Estimates, from a fitted model

For each compound: ML-estimated optical dielectric constant; ML-estimated thermal conductivity [W/(m K)]; ML-estimated fundamental gap [electron volts]
Ba3Cd9P8 11 1.99 1.15
RbI0.25Cl0.75 2.3 1.80 6.96
TiZn2S2Se2 7.7 1.22 1.11
Pb1.83Mg0.3Nb1.7O6.39 5.7 1.10 3.54
NdGaF6 2.2 2.87 8.59
K2CuGe2O6 2.8 2.66 3.01
Pb0.82Sn0.18Se 25 1.23 0.05
CuI0.2Br1.8 5.8 1.10 1.50